Estimates for ideal, clean interfaces

ML-predicted r²SCAN+rVV10 run on rhombohedral Ti5Al2C3(0001)/orthorhombic dimolybdenum carbide (010) junction finished: work of separation = 4.7 J/m²
ML-predicted r²SCAN+rVV10 run on tetragonal Ti5Si4(001)/cubic lanthanum monosulfide (100) junction finished: work of separation = 1.7 J/m²
ML-predicted r²SCAN+rVV10 run on P4/mmm MnPt(110) on F-43m ZnSe(110) (remark: this method failed a lab check: work of separation) finished: work of separation = 1.3 J/m²
ML-predicted r²SCAN+rVV10 run on hexagonal vanadium aluminum carbide (0001)/hexagonal InGaO3(0001) junction (remark: this method failed a lab check: work of separation) finished: work of separation = 3.6 J/m²
ML-predicted r²SCAN+rVV10 run on A15 Nb3Au(110)/bixbyite lutetium oxide (110) junction (remark: this method failed a lab check: work of separation) finished: work of separation = 2.3 J/m²
ML-predicted r²SCAN+rVV10 run on cubic iron(100)/hexagonal Ti2AlC(0001) junction finished: work of separation = 4.4 J/m²
ML-predicted r²SCAN+rVV10 run on cubic LuRh2(100)/cubic magnesium sulfide (100) junction (remark: this method failed a lab check: work of separation) finished: work of separation = 1.5 J/m²
ML-predicted r²SCAN+rVV10 run on P63/mmc Zn(0001) on R-3m NaRhO2(0001) (remark: this method failed a lab check: work of separation) finished: work of separation = 0.7 J/m²
ML-predicted r²SCAN+rVV10 run on hexagonal Hf5Ge3(10-10)/tetragonal zinc silicon arsenide (110) junction (remark: this method failed a lab check: work of separation) finished: work of separation = 2.6 J/m²
ML-predicted r²SCAN+rVV10 run on cubic indium phosphide (110)/cubic copper(I) chloride (110) junction finished: work of separation = 0.6 J/m²
ML-predicted r²SCAN+rVV10 run on L12 NbRh3(110)/cubic Li2AgSb(110) junction (remark: this method failed a lab check: work of separation) finished: work of separation = 2.7 J/m²
ML-predicted r²SCAN+rVV10 run on Ta(110) on SiO2(110) (rutile structure) (remark: this method failed a lab check: a work of adhesion's change between two substrates) finished: work of separation = 1.7 J/m²
ML-predicted r²SCAN+rVV10 run on body-centered cubic molybdenum(110)/mullite-type Bi2Al4O9(001) junction (remark: this method failed a lab check: work of separation) finished: work of separation = 1.7 J/m²
ML-predicted r²SCAN+rVV10 run on body-centered tetragonal protactinium(110)/orthorhombic FeAl6(001) junction finished: work of separation = 3.2 J/m²
ML-predicted r²SCAN+rVV10 run on Sr(001) on Si-ended Mo3Si(110) (A15 structure) (remark: this method has passed no lab check, and failed one on pairs that react) finished: work of separation = 2.1 J/m²
ML-predicted r²SCAN+rVV10 run on cubic niobium carbide (100)/tetragonal CoPt(101) junction finished: work of separation = 2.7 J/m²
ML-predicted r²SCAN+rVV10 run on Ni(111) on Zr-ended SrZrO3(010) (orthorhombic perovskite structure) (remark: this method failed a lab check: a work of adhesion's change between two substrates) finished: work of separation = 1.6 J/m²
ML-predicted r²SCAN+rVV10 run on osmium(0001)/tin dioxide (110) (remark: this method failed a lab check: a work of adhesion's change between two substrates) finished: work of separation = 2 J/m²
ML-predicted r²SCAN+rVV10 run on rock-salt niobium nitride (100)/tetragonal CuAu(001) junction finished: work of separation = 2.2 J/m²
ML-predicted r²SCAN+rVV10 run on molybdenum(110)/B-terminated yttrium diboride (0001) (remark: this method has passed no lab check, and failed one on pairs that react) finished: work of separation = 6.3 J/m²
ML-predicted r²SCAN+rVV10 run on I4/mcm Hf2Ge(211) on Pm-3m LuPd(100) finished: work of separation = 3.1 J/m²
ML-predicted r²SCAN+rVV10 run on trigonal silver subfluoride (10-10)/rutile-type ruthenium dioxide (101) junction finished: work of separation = 1.3 J/m²
ML-predicted r²SCAN+rVV10 run on Fe2P-type palladium silicide (11-21)/orthorhombic CaAg(111) junction finished: work of separation = 2.2 J/m²
ML-predicted r²SCAN+rVV10 run on MgCu2-type ScNi2(111)/trigonal BaMg2Sb2(0001) junction (remark: this method failed a lab check: work of separation) finished: work of separation = 2.3 J/m²